ML estimates for possibly hypothetical materials (not first-principles results):

[ML-r2SCAN+rVV10] I4/mcm Zr2Ni(101) on R-3m Bi4Te3(10-14) (remark: this method failed a lab check): work of separation = 2.62 J/m^2
[ML-r2SCAN+rVV10] Pnma LaAsTe(100) on Pna21 MgSiN2(100) (remark: this method failed a lab check): work of separation = 1.07 J/m^2
[ML-r2SCAN+rVV10] tetragonal Sr3SiO5 (101) covered by hexagonal Hf (10-10) (remark: this method failed a lab check): work of separation = 2.04 J/m^2
[ML-r2SCAN+rVV10] tetragonal Hf2Si (101) covered by orthorhombic CaZrO3 (010), coincidence cell 2 (remark: this method failed a lab check): work of separation = 2.29 J/m^2